La6SeS2 (space group C2/m) was studied in ML-r²SCAN+rVV10, where its ΔEf equals -1.51 eV/atom.

a-HfO2 covered by Sb3Ru was studied in ML-r2SCAN meta-GGA (remark: a learned potential made the glass), where its work of separation W_sep without relaxation equals 0.21 J/m².

Within ML-r²SCAN+rVV10, Sb(0001) in contact with BaO(110) (rock salt type) (remark: this method failed a lab check) is found to have a work of separation (WoS) of 0.78 J/m².

Within ML-r²SCAN+rVV10 with HSE06 band edges, Zr vacancy in AgCrZrS4 (space group P2) (in the growth that favours it most) (remark: further charges may be stable) is found to have a formation energy with the Fermi level at midgap of 1.95 eV.

Within ML-r²SCANh, NaLaHg2Ti4O12 (space group Imm2) (remark: without LO-TO splitting) is found to have a highest-frequency Γ mode without LO–TO splitting of 819 1/cm.

Within ML-r²SCAN on a learned potential's paths, titanium vacancy migration in omega-phase titanium (path: the easiest) is found to have a diffusion barrier of 0.51 eV.

C6H6IKO4Cr (space group P21/c) was studied in ML-r²SCAN+rVV10, where its electron band mass equals 20.1 m0.

trigonal La2O3(0001)/ReO3-type ScF3(110) was studied in ML-r²SCAN+rVV10 (remark: this method failed a lab check), where its work of interfacial separation equals 1.54 J/m².

non-crystalline As–Sb–Te (16 at.% As, 13 at.% Sb and 71 at.% Te) was studied in an ML model of a learned potential, where its mass density equals 5.83 g cm⁻³.

Cl4NNiO3Rb3 (space group P-1) was studied in ML-r²SCAN+U (remark: without LO-TO splitting), where its highest-frequency Γ mode without LO–TO splitting equals 1549 1/cm.

a-SiO2/a-HfO2 (oxide layer: 50% Tb + 50% W) was studied in ML-r2SCAN meta-GGA (remark: a learned potential made the glass; this method failed a lab check; the HfO2 is largely crystalline), where its ΔVth equals -0.229 V.

Within ML-HSE06 hybrid DFT, C13H18N4P (space group Fmm2) is found to have a predicted band gap of 3.06 eV.

Within ML-r²SCAN+rVV10, Pmmn TaNi3(010) on P-4m2 Ga2AsP(100) [zincblende (110)] (remark: this method failed a lab check) is found to have a work of interfacial separation of 3.19 J/m².

Within ML-r²SCAN on a learned potential's paths, fluorine hopping between interstitial positions in BiF3 (bismuth fluoride) (space group R-3c) (ion charge: -1, path: the easiest) is found to have a diffusion barrier of 0.49 eV.

Within ML-r2SCAN meta-GGA, a-SiO2/a-HfO2 (oxide layer: 75% V + 25% Rb) (remark: a learned potential made the glass; this method failed a lab check; the HfO2 is largely crystalline) is found to have a ΔVth of -0.885 V.

Within ML-r2SCAN meta-GGA, CaPd5Si2 (space group Immm) is found to have a predicted band gap of 0.00 eV.

Within ML-r²SCAN+rVV10, GdGeKS4(102) (space group P21) (from the bulk band edges) is found to have an E_vac − E_VBM of 5.77 eV.

Within ML-r²SCAN+rVV10, non-crystalline ZrTaNbOx (Zr:Ta:Nb = 44:41:15) (remark: a learned potential made the glass) is found to have a mass density of 6.35 g cm⁻³.

Within ML-r2SCAN meta-GGA, As4Hf3Pt3Se18 (space group P-1) is found to have an electron band mass of 0.61 m0.

cubic BP(110)/cubic BaSnO3(100), coincidence cell 2 was studied in ML-r²SCAN+rVV10 (remark: this method failed a lab check), where its work of interfacial separation equals 1.67 J/m².

the In0.0625Al0.0625Ga0.875Sb/MgS0.0625Se0.9375 heterojunction, (110) orientation, at the in-plane lattice constant of Hg0.5Cd0.5S was studied in ML-HSE06+SOC (remark: this method failed a lab check), where its VBO (In0.0625Al0.0625Ga0.875Sb relative to MgS0.0625Se0.9375) equals 2.54 eV.

Within ML-DD-RSH-CAM, a selenium monovacancy (V_{Se}) in MgNa2SSe3Si (space group Cm) (remark: further charges may be stable) is found to have a (0/1−) defect level above the top of the valence band of 3.63 eV.

Within ML-r²SCAN+rVV10 with HSE06 band edges, PtTe2 monolayer on an In(101) electrode (remark: this method failed a lab check) is found to have a Schottky barrier Φn of 0.60 eV.

An iron-for-copper substitution (Fe_{Cu}) in BaCuTe3Y (space group Cmcm) was studied in ML-HSE06 hybrid DFT (remark: further charges may be stable), where its (1+/0) defect level above the top of the valence band equals 0.67 eV.